Task: estimate the ML-r²SCAN+rVV10 result for the neutral point defect V_{Cu} in Ga₂CuLiTe₄ in #82 (Cu-rich chemical potentials).
Answer: defect formation energy 0.41 eV

Task: estimate the ML-r²SCAN result for Li₂₄Zr₆O₂₉ in #1.
Answer: hole mass 7.2 m_e

Task: estimate the ML-r²SCAN result for AgSe2 in P63/mmc.
Answer: plasma frequency 4.03 eV

Q: What does ML-r²SCAN give for a neutral O vacancy in Sr3LaCr2Mo2O12 in Pm (O-rich)?
A: The defect formation energy is 5.22 eV.

Q: What does ML-r²SCAN+rVV10 give for a-Sb₂₁Se₅₈Ti₈Zr₁₃ (remark: a learned potential made the glass)?
A: The formation energy is -0.73 eV/atom.

Q: What does ML-r²SCAN+rVV10 give for the (100) face of Li₂GeSeS₂ in #36?
A: The ionization potential is 6.05 eV.

Q: What does ML-r²SCAN+rVV10 give for monolayer InSe on Pb(110)?
A: The unrelaxed work of separation is 0.35 J/m².

Q: What does ML-r²SCAN+U give for MnZnBi₂O₆ in #113?
A: The mean electron mass is 0.96 electron masses.

Task: estimate the ML-r²SCAN result for In₂Te in #58 (remark: without LO-TO splitting).
Answer: top optical phonon 136 cm⁻¹

Q: What does ML-r²SCAN give for an amorphous SiO₂–HfO₂ dielectric stack incorporating a layer of B–Ge–O with cation fractions of 75% B and 25% Ge (remark: a learned potential made the glass; this method failed a lab check; the HfO2 is largely crystalline)?
A: The threshold shift is -0.151 V.

Task: estimate the ML-r²SCAN and r²SCAN+rVV10 result for PaKSb₂ in #166.
Answer: electronic permittivity 11.3

Task: estimate the ML-r²SCAN+rVV10 result for Mo₂KRb₃O₈ in #164.
Answer: shear modulus 14.5 GPa

Q: What does ML-r²SCAN give for Hg₂Ni₃Ca₃O₈ in #31?
A: The mean electron mass is 0.45 electron masses.

Q: What does ML-r²SCAN+U give for Zn₃B₄Mo₃Pt₆C₁₂O₁₂ in #8 (remark: without LO-TO splitting)?
A: The top optical phonon is 1746 cm⁻¹.

Task: estimate the ML-r²SCAN with hybrid band edges result for an a-Al₀.₅Si₀.₅O₁.₅N₀.₁₇ gate dielectric on GaN (remark: a learned potential made the glass; this method failed a lab check).
Answer: electron barrier 3.38 eV

Q: What does ML-r²SCAN give for the (11-26) face of NiAl₃Zr₄Br₁₂ in #160?
A: The surface energy is 0.11 J/m².

Task: estimate the ML-r²SCAN with HSE06 band edges result for Y3Au2 on Ge(110) (remark: this method failed a lab check).
Answer: electron barrier 0.54 eV

Task: estimate the ML model of a dielectric-dependent hybrid + spin-orbit coupling result for an AgTa₀.₂₅Sb₀.₇₅O₃/Ba₀.₅Sr₀.₅GeO₃ heterostructure grown on Y₀.₅Bi₀.₅ScO₃(001) (remark: this method failed a lab check).
Answer: hole barrier from the first layer into the second 0.13 eV

Task: estimate the ML-r²SCAN+rVV10 result for the cubic Yb (100)/orthorhombic Pb₃O₄ (100) interface (remark: this method failed a lab check).
Answer: work of separation 4.46 J/m²

Task: estimate the ML-r²SCAN result for Ti2MnCoRh2Ga2 in P-4m2.
Answer: bulk modulus 165 GPa

Q: What does ML-r²SCAN+rVV10 give for KSr2AcS4 in P2/m?
A: The hole mass is 1.33 m_e.

Task: estimate the ML-HSE06 result for H vacancy in LiBa2C3H in P4/mbm (remark: further charges may be stable).
Answer: transition level above valence band (+1/0) 0.85 eV

Q: What does ML-r²SCAN give for KLi₂O₃H₃ in #11?
A: The energy of formation is -1.59 eV per atom.

Task: estimate the ML-r²SCAN result for Ba3Sr4In in P4/mmm.
Answer: shear modulus 8.0 GPa

Q: What does ML-r²SCAN give for the (221) face of Zn₂Ti₃N in #213?
A: The work function is 3.69 eV.

Task: estimate the ML-HSE06 result for W₃Mg₂S₈ in #198.
Answer: estimated band gap 1.84 eV

Task: estimate the ML-r²SCAN+rVV10 result for Re (0001) bonded to HfO₂ (210) (polar orthorhombic hafnia structure) (remark: this method failed a lab check).
Answer: work of separation 1.58 J/m²

Q: What does ML-r²SCAN give for a-ZrO₂ covered by Y₃Ca, with 4.5 interfacial O atoms per nm² (remark: a learned potential made the glass; this method failed a lab check)?
A: The effective work function is 3.49 eV.

Q: What does ML-r²SCAN give for an amorphous SiO₂–HfO₂ dielectric stack incorporating a layer of Tb–Ta–O with cation fractions of 75% Tb and 25% Ta (remark: a learned potential made the glass; this method failed a lab check; the HfO2 is largely crystalline)?
A: The threshold shift is -0.288 V.

Task: estimate the ML-HSE06 result for the (0001) surface of K2Ba3O4 in R-3m (from the bulk band edges).
Answer: ionization potential 1.93 eV

Q: What does ML-r²SCAN give for Sr2Pd5Pt5 in Pmmm?
A: The estimated band gap is 0.00 eV.

Task: estimate the ML-r²SCAN+U result for ZnMo3F20 in P-1.
Answer: bulk modulus 12.4 GPa